NiRhO3 (R-3), (0001) surface; ML-RPBE; ΔE_C (RPBE) 3.85 eV
K3Rb3Na4Ag2F18 (P63/mmc), (10-11) surface; ML-RPBE; ΔE_H (RPBE) -1.82 eV